Estimates, from a fitted model

ML-estimated Young's modulus [GPa]:
Ti3TeSe9 [P-3] | 53
Hf0.3Ta0.7C0.94 | 499
Pt3.1Rh0.9 | 210
TiHfTaNbSC5 | 389
SrAuSi | 84
CaBPd3 [Pm-3m] | 119
NbCd | 152
SrCo3Ge2 | 158
LaNi12 [I4/mmm] | 188
Mn2.85Mo0.15N1.95 [I4/mmm] | 223
V0.2Ti0.8C0.98 | 471
Ta0.7Fe0.3 | 251
HfGeMoC3 | 320
SrAl2SiSe6 | 52
Pt0.41Rh0.59 | 302
Al6Cl [R-3m] | 86
BiK | 20.7
NbN0.8194S0.1446 | 333
Nb0.4Ta0.6 | 142
Hf2SnN | 189
Ti3Si0.2Ge0.8C2 | 318
Ta2.5Zr0.5 | 149
MnCoPd | 171
VNiSe | 138
Ti0.95Hf0.05N | 460
Nd6Fe6Si7C4 | 185
CsYF4 [I41/a] | 45.6
Ti0.91Hf0.09N | 454
Zr6AlSiH4 | 169
Ti3InCN | 273
SrCa4H2N4 | 73
ZrTi4C4S | 350